A fitted model's guesses for materials that may not exist (not calculations):

Bi2In4O9 (Pbam), (100) surface, from the bulk band edges / ML-HSE / ionization potential 5.76 eV
Li8NpNb7O24 (R3), Li migration by the interstitial mechanism, charge: 1, path: the easiest / ML-HSE06 on a learned potential's paths / migration barrier 0.76 eV
C15 YPt2(100)/fcc Cu(111) / ML-r²SCAN+rVV10 (remark: this method failed a lab check) / work of separation 2.96 J/m²
Ti4InCu2ReO11 (Pm) / ML-HSE / predicted band gap 1.29 eV
Sr dissolved in Rh at 700 K / ML-r²SCAN / free energy of segregation to grain boundaries -1.82 eV
AlGa6GeAu8 (P4/mmm) / ML-GGA-PBEsol / resistivity at 300 K 17.3 μΩ cm
Rb5O2 (C2/c) / ML-r²SCAN+rVV10 / predicted band gap 0.00 eV
amorphous Zr80Si10Hf6Ti4 oxide / ML-r²SCAN+rVV10 (remark: a learned potential made the glass) / formation energy -3.59 eV/atom